Surrogate-model predictions

surrogate HSE06 gives Bi on the Si site paired with an O interstitial in 4H-SiC a pair binding energy for a Fermi level at the conduction band's bottom of -0.1 eV.
estimated HSE06 gives Ga on Zr's site next to Mo on Zr's site in monoclinic ZrO2 [P21/c] a neutral binding energy of 2.87 eV.
ML-predicted HSE06 predicts that an interstitial N atom and the Zr_Al substitutional defect side by side in zinc-blende AlAs has a E_B (neutral) of 1.95 eV.
surrogate HSE06 predicts that the Ta_Y substitutional defect as a nearest neighbour of the S_O substitutional defect in cubic Y2O3 [Ia-3] has a binding energy, neutral complex from neutral partners of 0.8 eV.